Properties predicted by machine learning for known or invented materials.

* tetragonal In₅CoSm in P4/mmm, #123: ML-r2SCAN electrical resistivity at 300 K 14 uOhm cm
* Sc2NbC3 in I4/mmm, (110) surface: ML-RPBE DFT (RPBE) adsorption energy for N* -1.3 eV
* orthorhombic Bi₂Mo₃O₁₂ (dibismuth trimolybdenum dodecaoxide) in Pbcn, #60: ML-r2SCAN high-frequency dielectric constant ε∞ 4.0
* amorphous SiO₂ with a LaSr metal gate: ML-r2SCAN (remark: a learned potential made the glass; this method failed a lab check) effective workfunction Φ_eff 2.9 eV
* a-Te₂₀Ge₁₂Se₆₈: an ML model of a learned potential ρ 4.5 g/cm^3
* tetragonal GeSi₂(101) slab in I4̄m2, #119, from the bulk band edges: ML-r2SCAN ionization potential 5.0 eV
* monoclinic Be₂Cd₅O₇ in Cc, #9: ML-r2SCAN compression modulus 127 GPa
* monoclinic AlAgTeSe in Cc, #9, Al on the Ag site (Al_Ag): ML-r2SCAN+rVV10 with HSE06 band edges (remark: further charges may be stable) (+1/0) CTL above the VBM 1.4 eV
* rhombohedral Pd₄Co₃(0001) slab in R3̄m, #166: an ML model of the study of adsorption in HSE06 (starting from r2SCAN's structures) energy of adsorption of CO from the Heyd–Scuseria–Ernzerhof (HSE06) functional -1.2 eV
* Y2Ni2O5 in I4/mmm: ML-r2SCAN+U conduction-band effective mass 0.9 m₀
* rhombohedral BiKTe₂ in R3̄m, #166: ML-r2SCAN+rVV10 (remark: without LO-TO splitting) highest optical phonon frequency at Γ 141 cm-1
* cubic IrNbGe in F4̄3m, #216: ML-r2SCAN compression modulus 206 GPa